Machine-learning estimates, not calculations

| compound | space group | system | method | result |
|---|---|---|---|---|
| monoclinic ZrO2 | - | Si_O substitution next to a Ta atom occupying a Zr site | ML-HSE06 | fixed-charge binding energy (q = +3) 0.13 eV |
| C | Fd-3m | Ga on C's site next to Sn on C's site | ML-predicted HSE06 | binding energy in the neutral charge state 0.13 eV |
| HfZrO4 | Pc | B_Hf-Si_Hf pair, an ordered alloy | estimated HSE06 | binding energy (positive if they attract) (B_Hf(-1) + Si_Hf(-2) → B_Hf–Si_Hf(-3)) 0.65 eV |
| bixbyite In2O3 | - | Co_i defect directly beside Zr at a site normally held by In | ML-HSE06 | binding energy (positive if they attract) (between neutral defects) -0.41 eV |
| beta-Ga2O3 | C2/m | La substituting for Ga beside substitutional C on the O sublattice | surrogate HSE06 | binding energy (positive if they attract) (C_O(+4) + La_Ga(0) → C_O–La_Ga(+4)) -0.07 eV |
| zinc-blende GaAs | F-43m | Cu_Ga-Ni_i complex | estimated HSE06 | binding energy (positive if they attract) (Fermi level at mid-gap) 0.57 eV |
| wurtzite GaN | P63mc | Ge atom occupying a Ga site next to Hf substituting for Ga | surrogate HSE06 | binding energy (attraction positive) for Ge_Ga(+1) + Hf_Ga(+1) + 2 e⁻ → Ge_Ga–Hf_Ga(0) -0.43 eV |
| tetragonal SrTiO3 | - | In_Ti-N_i pair | ML-HSE06 | binding energy (positive if they attract) (In_Ti(-1) + N_i(-1) → In_Ti–N_i(-2)) -0.09 eV |
| 4H-SiC | P63mc | B on the Si sublattice and the Li_i defect side by side | surrogate HSE06 | binding energy (positive if they attract) (B_Si(-1) + Li_i(+1) → B_Si–Li_i(0)) 1.28 eV |
| α-Al2O3 | - | complex of Be on the Al sublattice and the S-on-O substitution at nearest-neighbour separation | surrogate HSE06 | binding energy of the neutral pair 1.91 eV |
| zinc-blende ZnS | - | Re atom occupying a Zn site next to Zr replacing a Zn atom | estimated HSE06 | fixed-charge binding energy for Re_Zn(+1) + Zr_Zn(+2) → Re_Zn–Zr_Zn(+3) -0.61 eV |
| MgO | Fm-3m | N substituting for O in the first coordination shell of substitutional Mn on the Mg site | estimated HSE06 | binding energy when E_F lies at the valence band's top -0.9 eV |
| cubic Y2O3 | Ia-3 | Be on Y's site next to a vacancy of Y | estimated HSE06 | binding energy of the neutral pair 1.45 eV |
| zinc-blende SiGe | F-43m | Li interstitial and the B-on-Si substitution on neighbouring sites, an ordered alloy | surrogate HSE06 | binding energy (positive if they attract) (between neutral defects) 1.46 eV |
| wurtzite AlN | P63mc | interstitial C next to interstitial C | ML-HSE06 | energy gain upon C_i(-2) + C_i(-2) → C_i–C_i(-4) -0.11 eV |
| HfO2 | Pca21 | Fe at a site normally held by Hf immediately neighbouring an extra Hf atom between lattice sites | ML-HSE06 | pair binding energy at total charge +1 2.48 eV |
| wurtzite ZnO | - | nearest-neighbor pair of interstitial lithium and niobium substituting for zinc | ML-HSE06 | binding energy with pair and constituents neutral -0.44 eV |
| wurtzite BeO | P63mc | 1NN complex of Ni at a site normally held by Be with the Co interstitial | ML-predicted HSE06 | binding energy (positive if they attract) (Ni_Be(0) + Co_i(+2) → Ni_Be–Co_i(+2)) 0.13 eV |
| alpha-quartz GeO2 | P3121 | P substituting for Ge immediately neighbouring C at a site normally held by Ge | ML-HSE06 | complex binding energy for total charge +1 0.25 eV |
| zinc-blende GaSb | - | Cd on Ga's site next to Mg on Ga's site | estimated HSE06 | energy gain upon Cd_Ga(-1) + Mg_Ga(-1) → Cd_Ga–Mg_Ga(-2) -0.25 eV |
| In0.5Ga0.5As, with In and Ga in alternate (001) planes (the real alloy is mostly random) | - | Mn_Ga-V_Ga complex | surrogate HSE06 | defect-pair binding energy for Mn_Ga(-1) + v_Ga(-1) → Mn_Ga–v_Ga(-2) 0.05 eV |
| cubic BN | - | nearest-neighbor pair of a Ti_B substitution and niobium replacing a boron atom | estimated HSE06 | binding energy (positive if they attract) (Nb_B(-1) + Ti_B(-1) → Nb_B–Ti_B(-2)) 1.58 eV |
| hafnon, HfSiO4 | - | vacancy left by a missing O atom with a single Be atom replacing Hf as its nearest neighbour | estimated HSE06 | defect-pair binding energy for Be_Hf(-2) + v_O(+2) → Be_Hf–v_O(0) 2.9 eV |
| silicon | - | F interstitial paired with interstitial Si | ML-estimated HSE06 | binding energy (attraction positive) for F_i(+1) + Si_i(0) → F_i–Si_i(+1) 1.98 eV |
| zinc-blende InP | F-43m | F atom at an interstitial site beside Ta at an In site | estimated HSE06 | neutral complex dissociation energy 1.54 eV |
| germanium | - | complex of a phosphorus atom occupying a germanium site and interstitial carbon | ML-predicted HSE06 | neutral-state association energy 0.97 eV |
| fluorite CeO2 | - | complex of an extra, interstitial chlorine atom and a hydrogen interstitial | ML-estimated HSE06 | binding energy at E_F = mid-gap 0.31 eV |